Approximate values: calculated results with some random noise added.

Approximate r2SCAN predicts the Ea for diffusion for Cu-vacancy-assisted migration of Cu-site Ge in cubic copper (Fm-3m, fcc) to be about 1.6 eV.
The short answer is that the approximate r2SCAN Ea for diffusion for W-vacancy-assisted migration of W-site Ga in cubic tungsten (Im-3m, bcc) is 5.8 eV.
This section concerns Ag-vacancy-assisted migration of Ag-site Re in cubic elemental silver (Fm-3m, fcc) (remark: The lowest form has the vacancy as far from the guest as the definition allows, so they may repel, and be kept together only by the definition), whose Ea for diffusion in approximate r2SCAN is about 2.0 eV.
In the case of Sn migration by the vacancy mechanism in Co (P63/mmc, hcp, on Co's site, paired with a vacancy of Co), the Ea for diffusion from approximate r2SCAN is about 2.3 eV.
In the approximate r2SCAN description of Co-vacancy-assisted migration of Co-site Pd in hexagonal cobalt (P63/mmc, hcp), the Ea for diffusion is about 2.28 eV.
This section concerns Mo-vacancy-assisted migration of Mo-site Pt in cubic molybdenum (Im-3m, bcc), whose Ea for diffusion in approximate r2SCAN is 4.2 eV.
We report the approximate r2SCAN Ea for diffusion for Mo-vacancy-assisted migration of Mo-site Ru in cubic molybdenum (Im-3m, bcc) as about 4.45 eV.
With the approximate r2SCAN functional, the Ea for diffusion for Ir-vacancy-assisted migration of Ir-site Au in cubic iridium (Fm-3m, fcc) works out to about 4.16 eV.
If you need the Ea for diffusion for Ag migration by the vacancy mechanism in Pt (Fm-3m, fcc, on Pt's site, paired with a vacancy of Pt), approximate r2SCAN gives about 2.1 eV.
For the Ea for diffusion for Al-vacancy-assisted migration of Al-site Ta in cubic aluminum (Fm-3m, fcc), the approximate r2SCAN value is about 3.5 eV.
For Au-vacancy-assisted migration of Au-site Sn in cubic gold (Fm-3m, fcc), we find the approximate r2SCAN Ea for diffusion to be about 1.14 eV.
The table lists the approximate r2SCAN Ea for diffusion for Au-vacancy-assisted migration of Au-site W in cubic gold (Fm-3m, fcc) as 2.40 eV.
Note that the approximate r2SCAN Ea for diffusion for Ru-vacancy-assisted migration of Ru-site W in hexagonal ruthenium metal (P63/mmc, hcp) is about 5.1 eV.
